These calculated values have been blurred a little, so none is exact.

In this work, the band offset VBM(PbI₂) − VBM(PtS₂) for the PtS₂/PbI₂ vdW heterojunction (remark: this method failed a lab check: barrier for holes) at the approximate r²SCAN+rVV10 with HSE06 band edges level is -0.18 eV.
Result for the vacancy-vacancy pair (V_{O}–V_{In}) in bixbyite In₂O₃ (Ia3̄) (remark: the host may rearrange around v_In–v_O(+2)), approximate hybrid DFT (HSE06) level, E_CBM - E(2+/1-): 0.73 eV.
Based on approximate DFT (r2SCAN), the energy of segregation per defect for the Mo Σ9(221) GB + S (interstitial, site 1) is estimated at about -2.9 eV.
Approximate DFT (r2SCAN) puts the 2D migration barrier in the (0 0 1) plane for V_{N}-mediated O_{N} diffusion in TaN (P6̄m2, WC-type) at about 3.88 eV.
In approximate DFT (r2SCAN), the 2D migration barrier in the (0 0 1) plane associated with N migration by the interstitial mechanism in WS2 (P63/mmc, bulk 2H, charge -1) is 2.9 eV.
At the approximate DFT (r2SCAN) level, the band offset VBM(Si) − VBM(Si₀.₇₅Ge₀.₂₅) for the interface of Si on Si0.75Ge0.25(001) (remark: the alloy is an ordered stand-in) is about 0.02 eV.
The approximate r²SCAN with HSE06 band edges number for the EF − Ev at the interface of a film of ZrAl₃ on InGaAs₂(001) (remark: this method failed its lab check) is about 0.87 eV.
With approximate hybrid DFT (HSE06), the metastable E_CBM - E(2+/1+) for C on Ga's site next to C on N's site in wurtzite GaN (P63mc) is 2.90 eV.
The band offset VBM(GdScO₃) − VBM(BiVO₄) obtained with approximate r²SCAN+rVV10 with HSE06 band edges for the GdScO₃(110)/orthorhombic BiVO₄(010) heterointerface (remark: 4f levels left out) is -0.04 eV.
The predicted E(1+/0) - E_VBM for an aluminum atom occupying a silicon lattice site (Al_{Si}) in zircon (ZrSiO₄), using approximate PBE0, is 0.9 eV.
